Sc2Mg2O (space group Fd-3m), (100) slab / ML-DFT (r2SCAN) / workfunction: 3.23 eV
Ca5Si3 in contact with CdZnTe2(001) / ML-DFT (r2SCAN) / interfacial energy γ: -1.31 J m⁻²
SiO2(110) (I-42d)/Ba2HfS4(001) heterointerface / ML-r2SCAN+rVV10 with HSE06 band edges / VBO (film − the substrate): -2.77 eV
HfGeO4 (space group I-4) / ML-r2SCAN+U / effective mass of electrons: 0.57 m_0